# Machine-learning estimates for real and hypothetical materials

We ran ML-r2SCAN+rVV10 on MgMoTe₂ (P-3m1, #164) and found that its crystal density is 6.64 g/cm^3.